Machine-learning estimates, not calculations

compound  symmetry  case  theory  remark  result
baddeleyite-type HfO2  -  V_O-Hf_i  ML-HSE06  -  E_bind for V_O⁰ + Hf_i⁻ -> (V_O–Hf_i)⁻ (> 0 is attractive) 2.25 eV
4H-SiC  P6_3mc  As_C-Na_i  surrogate HSE06  shallow levels aren't counted  (2+/0) thermodynamic transition level above the valence band edge 2.97 eV